# Surrogate-model predictions for materials that may not exist

## Na (110) [Im-3m]/V2AlC (0001) [P63/mmc]
ML-r2SCAN+rVV10 results
contact potential: -2.0 eV

## Pm-3n Cr3Si(110) on Pm-3m MgAg(100)
ML-r2SCAN+rVV10 results
contact potential: 0.2 eV

## W2C (010) [Pbcn]/Th (111) [Fm-3m]
ML-r2SCAN+rVV10 results
contact potential: 1.1 eV

## PrPt2 (110) [Fd-3m]/Dy (0001) [P63/mmc]
ML-r2SCAN+rVV10 results
contact potential: 0.5 eV

## Pd3S (111) [Cmcm]/VB (001) [Cmcm]
ML-r2SCAN+rVV10 results
contact potential: 0.9 eV

## NbP (103) [I41md]/PtSi (101) [Pnma]
ML-r2SCAN+rVV10 results
contact potential: -0.1 eV

## ZrSiSe (001) [P4/nmm]/MoSi2 (001) [I4/mmm]
ML-r2SCAN+rVV10 results
contact potential: 0.3 eV

## ZrTe (10-11) [P-6m2]/Nb2Se (001) [C2/m]
ML-r2SCAN+rVV10 results
contact potential: -0.3 eV

## Fdd2 Y3Ge5(001) on P6/mmm TaB2(10-12)
ML-r2SCAN+rVV10 results
contact potential: 0.3 eV

## MnSb (10-10) [P63/mmc]/Ti3AlC (111) [Pm-3m]
ML-r2SCAN+rVV10 results
contact potential: -0.1 eV

## V (100) [Im-3m]/TiAl (110) [P4/mmm]
ML-r2SCAN+rVV10 results
contact potential: -0.2 eV

## BaMoO3 (111) [Pm-3m]/Pd (111) [Fm-3m]
ML-r2SCAN+rVV10 results
contact potential: -1.4 eV

## TbZn (110) [Pm-3m]/TaB2 (10-11) [P6/mmm]
ML-r2SCAN+rVV10 results
contact potential: -0.9 eV

## HfB2 (0001) [P6/mmm]/Ni3P (101) [I-4], fit 2
ML-r2SCAN+rVV10 results
contact potential: 0.1 eV

## I41/amd Sn(110) on Pnma PtGe(001)
ML-r2SCAN+rVV10 results
contact potential: -0.2 eV

## AlTi4N3 (0001) [P63/mmc]/Nb3Ge (100) [Pm-3n]
ML-r2SCAN+rVV10 results
contact potential: 0.9 eV

## Li (110) [Im-3m]/Rh (111) [Fm-3m], fit 4
ML-r2SCAN+rVV10 results
contact potential: -2.0 eV

## PtAl (110) [P213]/CuAl (11-2) [C2/m]
ML-r2SCAN+rVV10 results
contact potential: 0.4 eV

## K (111) [Im-3m]/B13C2 (0001) [R-3m]
ML-r2SCAN+rVV10 results
contact potential: -3.1 eV

## Fm-3m Au(111) on P63/mcm Hf5Ge3(0001)
ML-r2SCAN+rVV10 results
contact potential: 2.0 eV

## NiSi2 (111) [Fm-3m]/Pt3Ge2 (101) [Pnma]
ML-r2SCAN+rVV10 results
contact potential: -0.5 eV

## P63/mmc NbSe2(0001) on Fm-3m NiSi2(111)
ML-r2SCAN+rVV10 results
contact potential: 1.2 eV

## Im-3m W(110) on P63/mmc ZrNi3(0001)
ML-r2SCAN+rVV10 results
contact potential: 0.2 eV

## Cu3Al (100) [Pmmn]/Nb5Te4 (110) [I4/m]
ML-r2SCAN+rVV10 results
contact potential: 1.0 eV